Machine-learning estimates, not calculations

formula, space group, system, functional, migration barrier [eV]
SiC, P63mc, "F migration by the vacancy mechanism, 4H, on Si's site, paired with a vacancy of Si, charge -1", ML-estimated r2SCAN, 6.05